# Properties predicted by machine learning

With ML-DFT-r2SCAN, we obtain for Mg16TiGe7Si8N32(4 0 -1) surface [Cm] a γ_surf of 1.9 J m-2.
Calculations on Ca4In14GaNi24Rh7 [P-3m1] with ML-DFT-r2SCAN yield a shear elastic modulus of 48 GPa.